Estimates, from a fitted model

Table. ML-estimated formation enthalpy [eV/atom].
ThCr₂NiCO₈: -2.43
PuZn₁₁ (I4₁/amd): -0.20
UWO₆: -2.66
Pu₂ThSi₂C: -0.62
RaCl₂: -2.93
USn: -0.32
Th₃ZnSe₄O₇: -2.57
UPb₂O₅ (C2/m): -2.30
PuMg: -0.12
CaPuO₃: -3.47
Pu₂Zn₂Si₃O₁₂: -2.97
Th₃Mn₄Ge₅: -0.61
ThTeH3Cl3: -1.23
CaPo: -1.58
U₀.₀₁Pt₀.₉₉S₂: -0.38
U₀.₄Ru₀.₆O₂: -2.26